Estimates, from a fitted model

For each compound: ML-estimated lattice constant [angstroms]; ML-estimated volume per atom V₀ [Å³]; ML-estimated Debye temperature [K]; ML-estimated total thermal conductivity [W/m·K]
Ru4Ge3C2 (P4/mmm), 4.461, 12.90, 380, 14.4
ZnPd3C (Pm-3m), 3.926, 12.91, 240, 15.2
ZrRh2 (Fd-3m), 7.20, 16.01, 330, 12.9
Ta0.8Ti2.2Al0.77C2 (P63/mmc), 3.017, 12.56, 630, 25.4
Lu0.96Sb1.04Te3 (R-3m), 4.602, 31.8, 170, 0.94
Sn3Fe2 (P-4c2), 6.70, 18.16, 290, 2.57
ZrMnV (P63/mmc), 5.839, 16.06, 330, 9.1
Sr8Ga12.9Si4Pb29.1 (Pm-3n), 9.46, 27.6, 150, 8.9
Al0.8Ni0.55Co5.77W0.88 (Pm-3m), 3.827, 11.49, 470, 17.4
K2PdSnS4 (I-42m), 8.14, 25.9, 210, 1.20
LiPr2HC3 (P4/mbm), 7.34, 14.01, 350, 4.93
LaGeRu (P4/nmm), 4.259, 21.6, 260, 10.5
HfAu1.3Al0.7 (P-62m), 6.65, 17.90, 240, 11.3
Rb2LiCrF6 (Fm-3m), 6.82, 14.06, 360, 1.55
Ba2NbPO6 (I4/m), 7.05, 14.97, 340, 1.71
V0.94Zr0.06Fe1.05Sb (F-43m), 6.042, 16.33, 340, 9.2